Estimates, from a fitted model

Columns: ML-estimated electronic dielectric constant; ML-estimated Debye temperature [K]; ML-estimated compression modulus [GPa]; ML-estimated polycrystalline shear modulus [GPa]; ML-estimated static dielectric constant ε(0)
CdBiFO2 is 4.36 243 72 28.4 24
TcCl₆ (technetium chloride) is 4.55 157 10.0 5.6 5.3
Cs₂SnCdSe₄ (cesium tin cadmium selenide) is 4.72 136 17.0 9.1 8
Hf0.9Y0.1O1.9 is 4.39 456 192 94 24
MgHfTa₂O₈ (magnesium hafnium tantalum oxide) is 4.35 455 186 86 22
GdCo₃P₃O₁₂ is 3.13 515 114 55 9
Ge₂SeSb₂S₄ is 11.3 226 32.4 18.0 44
Cd₃H₆C₄I₃Br₂ is 3.87 138 13.4 6.6 7.1
FeRhO₃ (iron rhodium oxide) is 9.0 498 220 81 18
EuCa₂N₂ (europium calcium nitride) is 7.3 375 74 44.8 21
Cl4Sn is 2.90 135 8.1 4.60 4.5
Al₀.₆₄In₀.₁₃Ga₀.₂₂₇₇B₀.₀₀₂₃N is 4.56 708 187 108 10
Al0.41In0.405Ga0.135C0.05N is 4.97 544 162 83 11
Sr₀.₈Ni₀.₂Te (strontium nickel telluride) is 7.1 194 38.3 19.5 13
Rb₀.₈MnAg₀.₂F₃ (rubidium manganese silver fluoride) is 2.15 337 63 26.7 8
Ni₇YO₁₂ (nickel yttrium oxide) is 10.1 557 197 82 17
ErNbO₄ (erbium niobium oxide) is 4.57 432 180 67 18
Cd₁.₁₅Tm₁.₇Sn₀.₁₄₇Pt₀.₀₀₃O₄ is 3.83 352 142 53 15
FeCo₂S₄ (iron cobalt sulfide) is 15.0 412 101 49.2 16
triclinic RbErS₃O₈ (space group No. 2) is 2.86 263 28.9 15.7 7.7
ZnCr₂Te₄ (zinc chromium telluride) is 10.6 216 57 25.5 13
Si₃I is 9.0 259 32.7 19.8 11
SrLa₂Mn₂O₁₁ (strontium lanthanum manganese oxide) is 4.78 351 87 32.2 15
LiCr₀.₅Co₀.₅S₂ (lithium chromium cobalt sulfide) is 6.2 325 49.0 22.1 10